Compound	Symmetry	Case	Theory	Remark	Result
Nb2HfO7	Pa-3, cubic	-	ML-hybrid DFT (HSE06)	-	estimated band gap 5.23 eV
Pd5Ge2F2	I4/mmm, tetragonal	-	ML-DFT (r2SCAN)	-	estimated band gap 0.00 eV
NiTc2MgBr2O8	P-1, triclinic	-	ML-r²SCAN+U+rVV10	-	mean electron effective mass 7.9 m_e
Ga4ZnTe4S	R3m, rhombohedral	substitutional Fe impurity at the Te site (FeTe), in the growth regime where the defect forms most readily	ML-r²SCAN+rVV10 with HSE06 band edges	further charges may be stable	formation energy with Fermi level in mid gap 1.77 eV
C4O8N8Cl4	P4/mbm, tetragonal	-	ML-hybrid DFT (HSE06)	-	estimated band gap 2.63 eV
Ga2YLuC2	Pmmm, orthorhombic	(100) facet	ML-DFT (r2SCAN)	-	work function 3.74 eV
Pb7Cd4SrI4Cl4O8	Cm, monoclinic	-	ML-r²SCAN+rVV10	-	hole mass 1.54 m_e
AuInCaF8	Pmma, orthorhombic	-	ML-r²SCAN+rVV10	-	hole mass 5.1 m_e
Sc2C	Cmcm	(130) surface	ML-DFT (r2SCAN)	-	work function 3.21 eV
BaHfxTi1−xO3 (x = 0.25)/LaAlO3 heterostructure on NaTa0.75Sb0.25O3(001)	-	-	an ML model of a dielectric-dependent hybrid with spin–orbit coupling	this method failed a lab check	electron barrier from the first layer into the second 1.99 eV
Al2Sr3N4	C2/c, monoclinic	-	ML-DFT (r2SCAN)	-	estimated band gap 2.54 eV
yttrium hafnium zinc oxide glass (Hf/(Y+Hf+Zn) = 0.14, Zn/(Y+Hf+Zn) = 0.11)	-	-	ML-r²SCAN+rVV10	a learned potential made the glass	density 5.86 g/cm³
Al2BaS4	I-42m, tetragonal	(101) facet	ML-r²SCAN+rVV10	-	surface energy 0.58 J/m2
CuAlCl4	Pna21	-	ML-hybrid DFT (HSE06)	-	estimated band gap 4.63 eV
InZn5Te6	R3m, rhombohedral	(11-20) facet	ML-DFT (r2SCAN)	-	adsorption energy of H by r2SCAN 0.28 eV
HfTiAs2	P63mc	(0001) surface	ML-DFT (r2SCAN)	-	surface energy 1.76 J/m2
Bi3Rh4Pa2	P31m, trigonal	(2-1-12) facet	an ML model of the study of adsorption in HSE06+D4 (starting from r²SCAN's structures)	-	adsorption energy of H by HSE06+D4 -0.54 eV
Ba0.5Pb0.5Hf0.75Sn0.25O3/BaxPb1−xSnO3 (x = 0.5) heterostructure on Ba0.5Pb0.5Hf0.75Sn0.25O3(001)	-	-	an ML model of a dielectric-dependent hybrid with spin–orbit coupling	this method failed a lab check	electron barrier from the first layer into the second -2.11 eV
NiCl2(0001) [R-3m] grown on TiO2(100) [P4_2/mnm], coincidence cell 2	-	-	ML-r²SCAN+rVV10 with HSE06 band edges	-	valence offset (film less substrate) 0.38 eV
amorphous In64Hf36 oxide	-	-	ML-DFT (r2SCAN)	a learned potential made the glass	static dielectric constant 17.5
amorphous Hf41Zr30Si29 oxide	-	-	ML-DFT (r2SCAN)	a learned potential made the glass	static dielectric constant 14.3
Bi3YTe3S7O12	P1, triclinic	(201) facet	ML-DFT (r2SCAN)	-	ionization energy 5.55 eV
Mg3CaO4	P3_2, trigonal	-	ML-hybrid DFT (HSE06)	-	electronic permittivity 2.82
Pm-3m ScPt3(100) on Pcca BiGaO3(010)	-	-	ML-r²SCAN+rVV10 with HSE06 band edges	this method failed a lab check	electron barrier 0.47 eV
SiGe(110)/Nb interface	-	-	ML-DFT (r2SCAN)	-	interface energy 0.08 J/m²
As-Se glass (44 at.% Se, balance As)	-	-	ML-r²SCAN+D3	a learned potential made the glass	estimated gap without tail states 1.57 eV
Ge-Se-Te-Sb-Ta glass (22 at.% Se, 18 at.% Te, 14 at.% Sb and 14 at.% Ta, balance Ge)	-	-	ML-r²SCAN+D3	a learned potential made the glass	estimated gap without tail states 1.31 eV
InP0.75Sb0.25/In0.8125Ga0.1875As on Zn0.125Mg0.875Se(110)	-	-	ML-HSE06 with spin–orbit coupling	this method failed a lab check	electron barrier from the first layer into the second -0.35 eV
β-Ga2O3(100)/Mo2N interface	-	-	ML-r²SCAN with HSE06 band edges	this method failed a lab check	electron barrier 0.45 eV
Hf(0001)/NiSi2(110) (fluorite type) interface	-	-	ML-r²SCAN+rVV10	this method failed a lab check	work of separation 3.96 J/m²
Ag2GaAlTe2S2	P-1, triclinic	-	ML-hybrid DFT (HSE06)	-	estimated band gap 1.84 eV
VScSr2O6	Fm-3m, cubic	O vacancy (Vac_O)	ML-r²SCAN with HSE06 band edges	further charges may be stable	transition level above valence band (+1/0) 2.85 eV